A fitted model's guesses (not simulated directly):

Within ML-r2SCAN+rVV10, the (201) surface plane of orthorhombic K9BiP4S16 (No. 18) (from the bulk band edges) is found to have an ionization potential of 4.83 eV.

The (001) surface plane of tetragonal Ra2Ag2NiO2Se2 (No. 139) (from the bulk band edges) was studied in ML-hybrid DFT (HSE06), where its ionization potential equals 5.68 eV.

The (103) surface plane of tetragonal PrOF (No. 129) (from the bulk band edges) was studied in ML-hybrid DFT (HSE06) (remark: 4f levels left out), where its ionization potential equals 6.64 eV.

Within ML-hybrid DFT (HSE06), the (010) surface plane of monoclinic Ca2P2O7 (No. 14) (from the bulk band edges) is found to have an ionization potential of 8.03 eV.

The (110) surface plane of monoclinic CuIn5S8 (No. 5) (from the bulk band edges) was studied in ML-DFT (r2SCAN), where its ionization potential equals 5.66 eV.

Within ML-DFT (r2SCAN), the (011) surface plane of triclinic C8H8N4S (No. 2) (from the bulk band edges) is found to have an ionization potential of 5.54 eV.

The (51-1) surface plane of monoclinic MnNBr3 (No. 12) (from the bulk band edges) was studied in ML-DFT (r2SCAN), where its ionization potential equals 6.64 eV.

The (101) surface of SrSi2 (C2221) (from the bulk band edges) was studied in ML-hybrid DFT (HSE06), where its ionization potential equals 3.89 eV.

The (010) surface plane of triclinic Ca4Pa2P3N3 (No. 2) (from the bulk band edges) was studied in ML-DFT (r2SCAN), where its ionization potential equals 3.52 eV.

The (01-12) surface plane of rhombohedral CaCr2HfO6 (No. 146) (from the bulk band edges) was studied in ML-r2SCAN+U, where its ionization potential equals 5.02 eV.

The (110) surface of LaWN3 (Ama2) (from the bulk band edges) was studied in ML-hybrid DFT (HSE06), where its ionization potential equals 5.57 eV.

The (010) surface of In2Te2Se (Imm2) (from the bulk band edges) was studied in ML-hybrid DFT (HSE06), where its ionization potential equals 5.97 eV.

The (10-11) surface plane of rhombohedral CsIrF6 (No. 148) (from the bulk band edges) was studied in ML-hybrid DFT (HSE06), where its ionization potential equals 8.09 eV.

Within ML-r2SCAN+rVV10, the (103) surface plane of tetragonal ordered SrSe0.5S0.5 (No. 123) (from the bulk band edges) is found to have an ionization potential of 4.78 eV.

Within ML-r2SCAN+U, the (001) surface of Ba2Co(LaO3)2 (C2/m) (from the bulk band edges) is found to have an ionization potential of 2.92 eV.

The (010) surface of Ba4PNTe (P21/m) (from the bulk band edges) was studied in ML-DFT (r2SCAN), where its ionization potential equals 2.87 eV.

The (010) surface of Bi3GaO6 (Cmc21) (from the bulk band edges) was studied in ML-DFT (r2SCAN), where its ionization potential equals 6.21 eV.

The (100) surface plane of orthorhombic Na2Mn2Cr6AsSe14 (No. 62) (from the bulk band edges) was studied in ML-hybrid DFT (HSE06), where its ionization potential equals 5.29 eV.

Within ML-DFT (r2SCAN), the (01-12) surface plane of trigonal CsFe3(SeO3)2F6 (No. 164) (from the bulk band edges) is found to have an ionization potential of 7.18 eV.

The (100) surface plane of monoclinic Ba2MgB2S6 (No. 12) (from the bulk band edges) was studied in ML-DFT (r2SCAN), where its ionization potential equals 5.01 eV.

Within ML-hybrid DFT (HSE06), the (310) surface plane of tetragonal Cs3Ga2AlTe6 (No. 140) (from the bulk band edges) is found to have an ionization potential of 4.81 eV.

The (0001) surface plane of rhombohedral AlScF6 (No. 148) (from the bulk band edges) was studied in ML-DFT (r2SCAN), where its ionization potential equals 11.41 eV.

Within ML-hybrid DFT (HSE06), the (021) surface plane of orthorhombic MgGaB6 (No. 64) (from the bulk band edges) is found to have an ionization potential of 5.04 eV.

Within ML-hybrid DFT (HSE06), the (110) surface plane of cubic Zn4P6N12O (No. 217) (from the bulk band edges) is found to have an ionization potential of 7.88 eV.